Machine-learning estimates, not calculations

Q: What does estimated HSE06 hybrid DFT give for a fluorine–lanthanum defect pair (F$_{O}$–La$_{Hf}$) in monoclinic hafnium(IV) oxide?
A: The pairing energy ((F$_{O}$-La$_{Hf}$)$^{-2}$ from F$_{O}^{-1}$ + La$_{Hf}^{-1}$, positive = bound) is 0.54 eV.

Q: What does surrogate HSE06 hybrid DFT give for a gold–iron defect pair (Au$_{C}$–Fe$_{i}$) in 4H-carborundum (No. 186) (remark: shallow levels aren't counted)?
A: The acceptor ionization energy (0/−1) is 1.92 eV.

Q: What does estimated HSE06 hybrid DFT give for N migration by the interstitial mechanism in Al2O3 (C2/m) (θ-phase, charge +3)?
A: The migration barrier is 1.35 eV.

Task: estimate the surrogate HSE06 hybrid DFT result for a lithium–nitrogen defect pair (Li$_{i}$–N$_{i}$) in beta-gallium sesquioxide.
Answer: pairing energy (E$_{F}$ = E$_{v}$ + E$_{g}$/2, positive = bound) 0 eV

Q: What does ML-estimated HSE06 hybrid DFT give for Ca on Ga's site next to W on Ga's site in wurtzite GaN (P63mc)?
A: The pairing energy ((Ca$_{Ga}$-W$_{Ga}$)$^{+1}$ from Ca$_{Ga}^{-1}$ + W$_{Ga}^{+2}$, positive = bound) is 1.15 eV.

Task: estimate the ML-predicted HSE06 hybrid DFT result for Nb on Si's site next to Y on Si's site in α-quartz SiO2 (P3221).
Answer: pairing energy (p-type limit, E$_{F}$ = E$_{v}$, positive = bound) 0.11 eV

Q: What does estimated r2SCAN meta-GGA give for diffusion of the Ba$_{Si}$-V$_{Si}$ complex in diamond-cubic elemental silicon (charge state +2)?
A: The migration barrier is 2.32 eV.

Task: estimate the ML-predicted HSE06 hybrid DFT result for a magnesium–tellurium defect pair (Mg$_{C}$–Te$_{C}$) in diamond (carbon).
Answer: pairing energy (n-type limit, E$_{F}$ = E$_{c}$, positive = bound) 2.16 eV

Q: What does surrogate HSE06 hybrid DFT give for a pair made of bromine on the nitrogen site and the vanadium interstitial in hexagonal boron nitride (remark: shallow levels aren't counted)?
A: The transition level ε(+2/+1) measured from the VBM is 1.98 eV.

Task: estimate the ML-predicted r2SCAN meta-GGA result for Ti migration by the interstitial mechanism in In2O3 (Ia-3) (bixbyite, charge +3).
Answer: migration barrier 1.45 eV

Task: estimate the ML-predicted r2SCAN meta-GGA result for migration of the aluminum interstitial in tetragonal zirconium(IV) oxide (charge state +1).
Answer: migration barrier 1.85 eV